Machine-learning estimates, not calculations

{"formula": "4H-SiC", "case": "Cl atom occupying a C site beside Al in place of one Si atom", "xc": "surrogate HSE06", "energy released by the reaction Al_Si(-1) + Cl_C(-1) → Al_Si–Cl_C(-2) [eV]": 0.58}
{"formula": "monoclinic ZrO2", "sg": "P21/c", "case": "W_Zr substitutional defect next to one Mo atom in place of a host Zr atom", "xc": "ML-HSE06", "binding energy (positive if they attract) (Fermi level at mid-gap) [eV]": -0.25}
{"formula": "bulk 2H-MoS2", "case": "Ta in place of one Mo atom beside Re in place of one Mo atom", "xc": "surrogate HSE06", "defect-pair binding energy for Re_Mo(+1) + Ta_Mo(-1) → Re_Mo–Ta_Mo(0) [eV]": 0.36}
{"formula": "bixbyite In2O3", "sg": "Ia-3", "case": "nearest-neighbor pair of a Sn_In substitution and Si at an O site", "xc": "surrogate HSE06", "pair binding energy (Si_O(+4) + Sn_In(+1) → Si_O–Sn_In(+5)) [eV]": -0.89}
{"formula": "rutile GeO2", "case": "Al_Ge-Ta_Ge complex", "xc": "ML-estimated HSE06", "binding energy (positive if they attract) (between neutral defects) [eV]": 3.99}
{"formula": "tetragonal SrTiO3", "case": "one B atom in place of a host Ti atom next to the Be-on-Ti substitution", "xc": "ML-estimated HSE06", "energy gain upon B_Ti(-1) + Be_Ti(-2) → B_Ti–Be_Ti(-3) [eV]": 0.06}
{"formula": "monoclinic HfO2", "sg": "P21/c", "case": "interstitial Na immediately neighbouring one S atom in place of a host O atom", "xc": "ML-predicted HSE06", "pair binding energy for a Fermi level at the host's own trapped hole's level [eV]": -1.74}
{"formula": "sinoite (Si2N2O)", "case": "complex of Sc substituting for Si and the vanadium interstitial", "xc": "estimated hybrid DFT (HSE06)", "binding energy (positive if they attract) (Fermi level at the conduction band's bottom) [eV]": -0.07}
{"formula": "InGaZnO4", "sg": "P2/m", "case": "complex of La on the In site and substitutional Si on the Ga sublattice, an ordered alloy", "xc": "ML-HSE06", "defect-pair binding energy for La_In(0) + Si_Ga(+1) → La_In–Si_Ga(+1) [eV]": 0.14}
{"formula": "zinc-blende SiGe", "case": "Ni_Si-F_i pair, an ordered alloy", "xc": "ML-predicted HSE06", "reaction energy gain for Ni_Si(0) + F_i(+1) → Ni_Si–F_i(+1) [eV]": 0.46}
{"formula": "ZB GaAs", "case": "nearest-neighbour pair of a single Zr atom replacing Ga and interstitial H", "xc": "surrogate HSE06", "binding energy of the pair in charge state 0 [eV]": 0.86}
{"formula": "germanium", "case": "1NN complex of Zn on the Ge sublattice with Al occupying one Ge site", "xc": "ML-estimated HSE06", "binding energy at E_F = the valence band's top [eV]": -0.13}